Estimated by a model fitted to DFT

We ran ML-predicted r2SCAN+rVV10 on Fd-3m YNi2(111) on P63/mmc Na3As(10-10) (remark: this method failed a lab check: work of separation) and found that its work of separation is 1.5 J/m².
When I41/a CaZnF4(101) with a Pnnm RuAs2(010) overlayer is calculated with ML-predicted r2SCAN+rVV10, the work of separation is 0.7 J/m².
We ran ML-predicted r2SCAN+rVV10 on Fm-3m HgF2(100) with an Im-3m Ta(110) overlayer (remark: this method failed a lab check: work of separation) and found that its work of separation is 5 J/m².
We ran ML-predicted r2SCAN+rVV10 on P63/mmc Os(0001) on Pm-3m Ni3Ge(100) and found that its work of separation is 5.6 J/m².
When Im-3m Mo(110) on R-3m KErTe2(11-20) is calculated with ML-predicted r2SCAN+rVV10 (remark: this method failed a lab check: work of separation), the work of separation is 1.6 J/m².
We ran ML-predicted r2SCAN+rVV10 on P-3m1 MgBe2N2(0001) on I-42d MgSiAs2(100) and found that its work of separation is 1 J/m².
We ran ML-predicted r2SCAN+rVV10 on Im-3m V(110) on Fd-3m NdMg2(100) and found that its work of separation is 2.8 J/m².
We ran ML-predicted r2SCAN+rVV10 on Fm-3m TiN(100) on Fm-3m LuS(100) and found that its work of separation is 1 J/m².
When R-3m CaCN2(01-12) on Fd-3m Ag2MoO4(110) is calculated with ML-predicted r2SCAN+rVV10, the work of separation is 0.9 J/m².
When Fm-3m PbTe(100) with a Fd-3m C(111) overlayer is calculated with ML-predicted r2SCAN+rVV10, the work of separation is 2 J/m².
We ran ML-predicted r2SCAN+rVV10 on SnO(001) (litharge type) with a Mg(0001) overlayer (remark: this method failed a lab check: a work of adhesion's change between two substrates) and found that its work of separation is 0.3 J/m².
When Si2N2O(010) (sinoite type) with a Sc(0001) overlayer is calculated with ML-predicted r2SCAN+rVV10 (remark: this method failed its lab check), the work of separation is 3.3 J/m².